Estimates for ideal, clean interfaces

## Sr(001) on BaWO4(101) (scheelite structure)
ML-estimated r2SCAN+rVV10 results
remark: this method failed a lab check: a work of adhesion's change between two substrates
work of interfacial separation per unit area: 0.66 J/m²